Estimates, from a fitted model

For each compound: ML-estimated ionization energy IE [eV]; ML-estimated compression modulus [GPa]; ML-estimated enthalpy of formation from the elements [eV/atom]; ML-estimated T_m [K]
MgSnP2 (magnesium tin phosphide) is 5.7 63 -0.42 1190
CuBiO2 is 5.0 80 -1.00 1305
ScS2F15 is 11.6 7.8 -2.36 210
CdTe0.95Se0.05 is 5.9 42 -0.52 1301
H4C11Br2F4 is 6.5 9 -0.26 446
CdSb2Se3S is 5.6 29 -0.37 829
SrMg2P2 [P-3m1] is 4.6 55 -1.13 1827
Cu1.87Li0.13SnS3 (copper lithium tin sulfide) is 5.5 66 -0.47 1055